strontium titanate (110) covered by strontium tungstate (001) was studied in ML-r2SCAN+rVV10 with HSE06 band edges, where its valence offset (film less substrate) equals -1.27 eV.